At the ML-DFT-r2SCAN level, Hf2PRu5 (Pbam) shows a density of states at the Fermi energy of 0.51 per eV per atom.
At the ML-DFT-r2SCAN level, Be2MnRh6 (Fmmm) shows a density of states at the Fermi energy of 0.9 per eV per atom.
At the ML-r2SCAN+U level, Ba2CaCuF14Mn2 (C2/c) shows a stiffness coefficient c33 of 101 GPa.
According to ML-DFT-r2SCAN, C11Cr5 (Pm) has an absolute spin polarisation at the Fermi level of 2 %.
At the ML-DFT-r2SCAN level, Nb3Si2Ni12SbPd6 (P4/mmm) shows a stiffness coefficient c12 of 165 GPa.
According to ML-r2SCAN+U, CuF14Fe2MgRa2 (C2/c) has a shear sound velocity of 2.4 km s⁻¹.
At the ML-DFT-r2SCAN level, Ga5PtRh4 (P4/mmm) shows a plasmonic FOM (−Re ε/Im ε) at 633 nm of 0.1.
According to ML-r2SCAN+rVV10, Se11H13CuTi5O4 (P-1) has a stiffness coefficient c33 of 40 GPa.
At the ML-DFT-r2SCAN level, Co5Ga9In6Y5 (I4mm) (remark: probably metallic, and in good metals electrons carry most of the heat) shows a κph,min of 0.74 W/(m K).
At the ML-DFT-r2SCAN level, xenotime-type AsGdO4 shows an electronic polarizability αe of 9 Å³ per formula unit.
According to ML-DFT-r2SCAN, BeCdO2 (P4_12_12) has a m*_DOS,h of 4 m₀.
At the ML-r2SCAN with spin–orbit coupling level, AlLiNpP2Rb2Se10 (Cmcm) shows an energy separation of the spin-split valence bands of 0.0 meV.